Ce(PO4)Br in C2/m | ML-r2SCAN shifted to the HSE06 gap | refractive index extrapolated to infinite wavelength: 2.20